Estimates, from a fitted model

Table. ML-estimated Debye characteristic temperature [K].
CrCoSe (space group P4/nmm, #129) | 310
YbP12Ru4 | 539
LaCaNiO4 | 431
YCePd | 170
CaAuSi3 | 382
La3As6O20 (space group Fm-3m, #225) | 392
FeP2H6NO6 | 422
SmIr2P1.8Si0.2 | 298
La3Bi4Al3 | 204
CoIrBi3 (space group Cmmm) | 153
LuMo2N2C | 477
Lu2CoAu8 | 184
La2Rh12As7 (space group P6_3/m, #176) | 305
Sr0.15Ca0.85BiAg | 179
Ni0.85V2Se3.94S0.06 | 275
InNi2Yb | 244
Pt0.98Mg0.02 | 238
EuTaTi | 173
ScCu2Si2 | 458
ZrCoSe (space group P-62m) | 350
LaNi2Pt3 | 302
Nd0.99Gd0.01P2Pd2 | 294
MgBe1.96Zn0.04N2 | 1090
Ca2GaTcO6 | 517
YCu2Fe2Se2O4 | 307
LaGeRh | 231
CdZn3N | 285
FeGe3Rh | 322
Nd(SiN)2 | 506
Mo0.37Hf0.63 (space group Im-3m, #229) | 212
Zr2Pd0.5Fe0.5 | 226
Tl2Pd3 | 198